Note: every value here is a machine-learned estimate of the named method's result; none was calculated or measured. Some random noise has been added.

Property: binding energy (energy released when two neutral defects form a neutral pair); system: a complex of one Mo atom in place of a host In atom and interstitial B at nearest-neighbour separation in bixbyite In2O3; ML-estimated HSE06 value: -1.2 eV.
For the binding energy (energy released when two neutral defects form a neutral pair) for the nearest-neighbour configuration of interstitial vanadium and one C atom in an interstitial position in TiO2 (P42/mnm), the ML-estimated HSE06 value is about 0.64 eV.
Note that the ML-estimated HSE06 neutral-state binding energy for the first-neighbour pair formed by an added Ru atom on top of the layer and the Ru_W substitutional defect in monolayer WSe2 is about 2.4 eV.
With the ML-estimated HSE06 functional, the pairwise binding energy for an extra S atom between lattice sites directly beside substitutional P on the Te site in ZnTe (F-43m) (remark: all defects neutral) works out to 0.96 eV.
As for the nearest-neighbour pair of a single Nb atom replacing Zn and P substituting for Zn in zinc-blende ZnSe (remark: all defects neutral), the pairwise binding energy with ML-estimated HSE06 comes out at 1.37 eV.
When C occupying one O site paired with Bi on the Y sublattice at nearest-neighbour distance in bixbyite Y2O3 is treated with ML-estimated HSE06, the pair binding strength (energy by which the neutral pair lies below its separate neutral constituents) is 4.6 eV.
Density functional theory with ML-estimated HSE06 puts the neutral binding energy (referenced to the two isolated neutral defects, positive if pairing is favoured) for the nearest-neighbour pair of a single Ru interstitial and a single Ni interstitial in CdTe (F-43m) at 1.4 eV.
The ML-estimated HSE06 number for the pair binding strength (energy by which the neutral pair lies below its separate neutral constituents) of MgO (Fm-3m) with P at a site normally held by O sitting right next to Sb at a site normally held by O is about 1.8 eV.
With ML-estimated HSE06, the pairing energy (isolated neutral defects minus neutral pair, positive if bound) for As on the S sublattice paired with the V_S defect at nearest-neighbour distance in ZnS is about 2.99 eV.
Checked the ML-estimated HSE06 binding energy (cost of moving the two defects far apart, all species neutral) for C substituting for P directly beside an interstitial B atom in zinc-blende GaP and got about 3.0 eV.
The ML-estimated HSE06 functional places the pair binding energy (neutral charge states, negative if unbound) for C at a site normally held by O paired with a vacant Be site at nearest-neighbour distance in BeO (P63mc) at about 5.0 eV.
